At the ML-r²SCAN+rVV10 level, melt-quenched amorphous Ta0.94Ti0.06Ox (remark: a learned potential made the glass) shows a density of 7.33 g/cm³.
At the ML-r²SCAN+rVV10 level, amorphous Ta66Co28Si6 oxide (remark: a learned potential made the glass) shows a density of 6.95 g/cm³.
According to ML-r²SCAN, a-Co0.5Fe0.39Ta0.11 (remark: a learned potential made the glass) has a density of 9.77 g/cm³.
According to ML-r²SCAN, a-Ni0.76Zr0.24 (remark: a learned potential made the glass) has a density of 8.43 g/cm³.